Estimates for ideal, clean interfaces

orthorhombic BaPd (010)/hexagonal Be (10-11) interface / ML-predicted r2SCAN+rVV10 / work of separation 1.24 J/m²
trigonal ZrTe2 (0001)/tetragonal SrNb4O6 (001) interface / ML-predicted r2SCAN+rVV10 / work of separation 1.05 J/m²